At the ML-DFT (r2SCAN) level, Pd4Pt4Co3 in Immm shows a σ_abs/V for a small spherical nanoparticle in water at λ = 700–1350 nm of 2.9 μm²/μm³.
At the ML-DFT (r2SCAN) level, NiAgN in F-43m shows a σ_abs/V for a small spherical nanoparticle in water at λ = 700–1350 nm of 7.2 μm²/μm³.
According to ML-r2SCAN+rVV10, Nb2InN5 in Cmcm has a σ_abs/V for a small spherical nanoparticle in water at λ = 700–1350 nm of 5.0 μm²/μm³.
At the ML-DFT (r2SCAN) level, Ca2Ru12Al7 in P-6 shows a σ_abs/V for a small spherical nanoparticle in water at λ = 700–1350 nm of 3.8 μm²/μm³.
At the ML-DFT (r2SCAN) level, Sm2AuAs in Fm-3m shows a σ_abs/V for a small spherical nanoparticle in water at λ = 700–1350 nm of 9 μm²/μm³.
According to ML-DFT (r2SCAN), La3Cu7Al2 in R-3m has a σ_abs/V for a small spherical nanoparticle in water at λ = 700–1350 nm of 4.2 μm²/μm³.
At the ML-r2SCAN+rVV10 level, Cu3Ni3Se8 in Cmce shows a σ_abs/V for a small spherical nanoparticle in water at λ = 700–1350 nm of 5.7 μm²/μm³.
At the ML-DFT (r2SCAN) level, ZnHRu2Pt2 in P2/m shows a σ_abs/V for a small spherical nanoparticle in water at λ = 700–1350 nm of 2.6 μm²/μm³.
At the ML-DFT (r2SCAN) level, La3IrSi2SrSn2 in Amm2 shows a σ_abs/V for a small spherical nanoparticle in water at λ = 700–1350 nm of 5.2 μm²/μm³.
At the ML-DFT (r2SCAN) level, Sr2AuZnGe2 in P-6m2 shows a σ_abs/V for a small spherical nanoparticle in water at λ = 700–1350 nm of 5.5 μm²/μm³.
At the ML-DFT (r2SCAN) level, Ni6Zn6Sn in Immm shows a σ_abs/V for a small spherical nanoparticle in water at λ = 700–1350 nm of 4.5 μm²/μm³.
According to ML-DFT (r2SCAN), TiNbS3 in P21/m has a σ_abs/V for a small spherical nanoparticle in water at λ = 700–1350 nm of 8.5 μm²/μm³.
At the ML-DFT (r2SCAN) level, Nb3V8Ga in P3m1 shows a σ_abs/V for a small spherical nanoparticle in water at λ = 700–1350 nm of 3.5 μm²/μm³.
According to ML-DFT (r2SCAN), V3Cr2Ni3Ir3Os in Pmm2 has a σ_abs/V for a small spherical nanoparticle in water at λ = 700–1350 nm of 2.7 μm²/μm³.
According to ML-DFT (r2SCAN), La2Ir2Zn in C2/c has a σ_abs/V for a small spherical nanoparticle in water at λ = 700–1350 nm of 4.8 μm²/μm³.
At the ML-DFT (r2SCAN) level, Sc3AlSi3 in Cmcm shows a σ_abs/V for a small spherical nanoparticle in water at λ = 700–1350 nm of 5.8 μm²/μm³.